Formula; Space group; Theory; Result
Ni2Ge2SnO8; C2/m; ML-r2SCAN; C13 96 GPa
Ca2ZnGe2Si; P2_1/m; ML-r2SCAN; width of the hyperbolic region 0.000 eV
Ti2PtSn6; I4/mmm; ML-r2SCAN; product of resistivity and mean free path 22.4 ×10⁻¹⁶ Ω m²
CoIr4Fe3; Pmmm; ML-r2SCAN; average volume per atom 13.2 Å^3/atom